{"compound": "copper zirconium oxide CuZr7O16", "space_group": "P1, #1", "method": "ML-r2SCAN", "gap slope with pressure [meV/GPa]": -1}